Surrogate-model predictions

| Crystal | Case | Method | Remark | Charge transition level (+4/+3) below the conduction band minimum [eV] |
|---|---|---|---|---|
| m-HfO2 | C_Hf-P_Hf complex | ML-HSE06 | shallow levels aren't counted | 5.6 |